Estimates, from a fitted model

# ML-estimated thermal conductivity [W/(m K)]; ML-estimated bulk modulus [GPa]
Li2I3Br | 0.63, 13.5
ScGeSb3 | 11.7, 57
Ba0.8Sr0.2F2 | 3.14, 60
YbAlPd | 27.4, 90
K4PbCl6 | 0.69, 16.3
LiCdBi | 2.51, 39.4
ZnCrO2 | 6.0, 142
NaMgP | 4.54, 42.5
Ga1.8Cu0.2Se2.01 | 2.35, 48.4
Dy2K12As7 | 0.91, 22.3
Ag3SiP7 | 1.60, 72
AgBi3Se5 | 0.63, 48.2
Co4Ge5O14 | 5.5, 142
Im-3 SmAs12Rh4 | 3.53, 129
MnSiS3 | 2.89, 37.5
Pb0.78Sn0.22S | 0.68, 43.3
Bi0.8Sn0.2P0.15 | 7.5, 36.1
MgBi2Se4 | 0.91, 44.6
CoAs0.9P0.1 | 10.5, 156
Cs3Zr2Br3Cl8 | 0.59, 12.4
Cs3Sb0.13Bi1.87Cl9 | 0.297, 13.8
BaCa1.95Te0.05BiO6 | 2.07, 102
MgSiRb1.9Cs0.1Gd0.02O0.03 | 0.97, 14.9
BiPF8 | 0.88, 23.2